ML-r2SCAN+U and HSE06 predicts that CaTi2O4 (space group Pnma) has a static dielectric constant of 16.4.
ML-r²SCAN gives Rb3RuO5 (space group P3121) a static dielectric constant of 8.3.
ML-r²SCAN gives Mg3Bi2O6 (space group R-3m) a static dielectric constant of 14.1.
ML-r²SCAN predicts that Hf3BeZnCu8Se13 (space group Cm) has a static dielectric constant of 9.5.